Learned estimates of DFT results for real and hypothetical materials (not first-principles results)

Q: What does ML-DFT (r2SCAN) give for Sb4PTe8 (R3m)?
A: The figure of merit ρλ along the optimal transport axis is 47.6 ×10⁻¹⁶ Ω m².

Task: estimate the ML-DFT (r2SCAN) result for Mn4Pt3CuCa2 (P-4m2).
Answer: figure of merit ρλ along the optimal transport axis 20.8 ×10⁻¹⁶ Ω m²

Task: estimate the ML-r²SCAN+rVV10 result for ScFeSe3 (P-6m2).
Answer: figure of merit ρλ along the optimal transport axis 75 ×10⁻¹⁶ Ω m²

Q: What does ML-DFT (r2SCAN) give for RhFeYGe2 (I-4m2)?
A: The figure of merit ρλ along the optimal transport axis is 25.2 ×10⁻¹⁶ Ω m².

Q: What does ML-DFT (r2SCAN) give for Pt2Pd7Fe2 (P-1)?
A: The figure of merit ρλ along the optimal transport axis is 13.1 ×10⁻¹⁶ Ω m².

Q: What does ML-DFT (r2SCAN) give for Sn3Zn5Y2 (Ibam)?
A: The figure of merit ρλ along the optimal transport axis is 24.4 ×10⁻¹⁶ Ω m².

Task: estimate the ML-DFT (r2SCAN) result for Mo3HoB7 (Pnma).
Answer: figure of merit ρλ along the optimal transport axis 18.3 ×10⁻¹⁶ Ω m²

Task: estimate the ML-DFT (r2SCAN) result for CrNiRh2 (I-4m2).
Answer: figure of merit ρλ along the optimal transport axis 6.9 ×10⁻¹⁶ Ω m²

Task: estimate the ML-r²SCAN+rVV10 result for InCoZr (Pmma).
Answer: figure of merit ρλ along the optimal transport axis 17.0 ×10⁻¹⁶ Ω m²

Q: What does ML-r²SCAN+rVV10 give for TaTcSe4 (Cm)?
A: The figure of merit ρλ along the optimal transport axis is 71 ×10⁻¹⁶ Ω m².

Q: What does ML-DFT (r2SCAN) give for CdCoSc (Cmcm)?
A: The figure of merit ρλ along the optimal transport axis is 14.2 ×10⁻¹⁶ Ω m².

Task: estimate the ML-DFT (r2SCAN) result for AuPt5Tm6 (Cmmm).
Answer: figure of merit ρλ along the optimal transport axis 9.8 ×10⁻¹⁶ Ω m²

Task: estimate the ML-DFT (r2SCAN) result for Ga4CaAu (C2/m).
Answer: figure of merit ρλ along the optimal transport axis 13.9 ×10⁻¹⁶ Ω m²

Q: What does ML-DFT (r2SCAN) give for PdGdP (P63/mmc)?
A: The figure of merit ρλ along the optimal transport axis is 28.6 ×10⁻¹⁶ Ω m².

Task: estimate the ML-DFT (r2SCAN) result for PmCo12Si8 (P1).
Answer: figure of merit ρλ along the optimal transport axis 29.5 ×10⁻¹⁶ Ω m²

Task: estimate the ML-DFT (r2SCAN) result for Nb32Ga7Co8Ni (P63mc).
Answer: figure of merit ρλ along the optimal transport axis 19.6 ×10⁻¹⁶ Ω m²

Task: estimate the ML-DFT (r2SCAN) result for RhV5Ta6 (Immm).
Answer: figure of merit ρλ along the optimal transport axis 9.0 ×10⁻¹⁶ Ω m²

Q: What does ML-DFT (r2SCAN) give for NiSc6Se2 (P-62m)?
A: The figure of merit ρλ along the optimal transport axis is 11.6 ×10⁻¹⁶ Ω m².

Task: estimate the ML-r²SCAN+rVV10 result for Nd2BaO2 (I4/mmm).
Answer: figure of merit ρλ along the optimal transport axis 30.9 ×10⁻¹⁶ Ω m²

Q: What does ML-DFT (r2SCAN) give for Ga2Zr3N (Cmmm)?
A: The figure of merit ρλ along the optimal transport axis is 15.0 ×10⁻¹⁶ Ω m².

Q: What does ML-r²SCAN+rVV10 give for Mn6Si2AsTe3 (C2/m)?
A: The figure of merit ρλ along the optimal transport axis is 30.2 ×10⁻¹⁶ Ω m².

Q: What does ML-DFT (r2SCAN) give for Zn3Pd7 (C2/m)?
A: The figure of merit ρλ along the optimal transport axis is 13.2 ×10⁻¹⁶ Ω m².

Task: estimate the ML-DFT (r2SCAN) result for Au21Rh3Sn7Ni2Sr28 (Pmm2).
Answer: figure of merit ρλ along the optimal transport axis 20.9 ×10⁻¹⁶ Ω m²

Task: estimate the ML-DFT (r2SCAN) result for Y2O (P63/mmc).
Answer: figure of merit ρλ along the optimal transport axis 23.6 ×10⁻¹⁶ Ω m²

Task: estimate the ML-r²SCAN+rVV10 result for Co2Zn3Y2Si3Sb6 (R-3).
Answer: figure of merit ρλ along the optimal transport axis 71 ×10⁻¹⁶ Ω m²

Task: estimate the ML-DFT (r2SCAN) result for ZnPt3In6 (C2/m).
Answer: figure of merit ρλ along the optimal transport axis 12.9 ×10⁻¹⁶ Ω m²

Q: What does ML-DFT (r2SCAN) give for In2Zn9Ca3 (Immm)?
A: The figure of merit ρλ along the optimal transport axis is 12.8 ×10⁻¹⁶ Ω m².

Q: What does ML-DFT (r2SCAN) give for Zn18V2Ti3Zr6 (R3m)?
A: The figure of merit ρλ along the optimal transport axis is 27.2 ×10⁻¹⁶ Ω m².

Q: What does ML-DFT (r2SCAN) give for Al2Ag4Sr (Cmmm)?
A: The figure of merit ρλ along the optimal transport axis is 11.5 ×10⁻¹⁶ Ω m².

Task: estimate the ML-DFT (r2SCAN) result for ErZr10AgTe2O14 (Cmm2).
Answer: figure of merit ρλ along the optimal transport axis 29.4 ×10⁻¹⁶ Ω m²

Task: estimate the ML-DFT (r2SCAN) result for ZnCrGe2 (Pmc21).
Answer: figure of merit ρλ along the optimal transport axis 24.6 ×10⁻¹⁶ Ω m²

Task: estimate the ML-r²SCAN+rVV10 result for AuFe2Sc6F7 (P-4m2).
Answer: figure of merit ρλ along the optimal transport axis 28.9 ×10⁻¹⁶ Ω m²